# Values estimated by a neural network for materials that may not exist (not calculations)

We ran ML-r²SCANh on CsHfON (P4212) and found that its energy of formation is -2.1 eV/atom.